The following values are all machine-learning estimates of the named functional's results, rather than calculations or measurements. Some random noise has been added.

For a system consisting of W(110) in contact with NbN(110) across an interface containing 9.7e14 atoms/cm² of hydrogen (remark: not checked against measurements), the ML-DFT (r2SCAN) relaxed separation energy per unit area is 2.70 J/m².
For the Y(0001)/YF3(010) boundary decorated with an amount of nitrogen equivalent to 0.90 ML (remark: this method failed a lab check: a work of adhesion's change between two substrates), the interfacial work of separation (both surfaces relaxed, impurity retained by the one that binds it more strongly) at the ML-r2SCAN+rVV10 level of theory is 1.3 J/m².
When an interface holding a sheet density of 4.1e14 manganese atoms per cm² between Co(0001) and AlN(10-10) (remark: this method failed its lab check) is treated with ML-r2SCAN+rVV10, the relaxed work of separation is about 2.4 J/m².
[ML-r2SCAN+rVV10] The relaxed work of separation (cost per unit area of detaching the film, with the impurity on the more favourable face) for an overlayer of Ag(111) on Ca-terminated CaTiO3(010) with fluorine at a coverage of 0.87 ML at the buried interface (remark: this method failed a lab check: a work of adhesion's change between two substrates) is 1.6 J/m².
ML-r2SCAN+rVV10 predicts the work of separation after relaxation for the Os(0001)/ZrO2-terminated BaZrO3(001) boundary decorated with silicon at an areal density of 6.6 nm^-2 (remark: this method failed a lab check: a work of adhesion's change between two substrates) to be about 1.2 J/m².
The ML-DFT (r2SCAN) functional places the relaxed work of separation (impurity left on the energetically preferred surface) for an interface holding 1.1e15 hydrogen atoms per square centimetre between Cr(110) and ZrN(110) (remark: not checked against measurements) at 2.3 J/m².
In ML-r2SCAN+rVV10, the relaxed film-substrate work of separation associated with the Nb(110)/SrO-terminated SrTiO3(001) interface after the addition of 7.9e14 oxygen atoms per square centimetre (remark: this method failed a lab check: a work of adhesion's change between two substrates) is 1.0 J/m².
For reference, the ML-DFT (r2SCAN) relaxed separation work (lower of the values for leaving the impurity on the film or on the substrate) for the Ag(111)-on-ε-TaN-structured TaN(10-11) interface carrying carbon at an areal density of 7.2 nm^-2 (remark: not checked against measurements) is about 1.0 J/m².
In the ML-r2SCAN+rVV10 description of Pt(001) deposited over 3.3 fluorine atoms per square nanometre on β-silicon nitride-structured Si3N4(0001) (remark: this method failed its lab check), the relaxed work of separation (cost per unit area of detaching the film, with the impurity on the more favourable face) is about 1.3 J/m².
We consider Pb(001) on Si-terminated Mo3Si(110) with 4.0e14 atoms/cm² of carbon where the two meet (remark: this method has passed no lab check, and failed one on pairs that react), for which the ML-r2SCAN+rVV10 film-substrate work of separation (including relaxation, with the impurity remaining on the surface where it is more stable) is 1.0 J/m².
For a system consisting of a layer of Ag(111) on a substrate of N-terminated Ta2N(11-21) with boron at 1/2 monolayer coverage sandwiched between them (remark: not checked against measurements), the ML-DFT (r2SCAN) relaxed film-substrate work of separation is about 0.96 J/m².
ML-DFT (r2SCAN) | an overlayer of NiAl(110) on TiB(210) with oxygen at a coverage of 0.64 ML at the buried interface (remark: not checked against measurements) | relaxed separation work | 0.4 J/m²
For Ru(0001) on RuO2(110) with 6.8e14 atoms/cm² of chlorine between them (remark: this method has passed no lab check, and failed one on pairs that react), the relaxed adhesion energy (work per area to split the interface, minimized over which surface keeps the impurity) expected from ML-r2SCAN+rVV10 is 0.5 J/m².
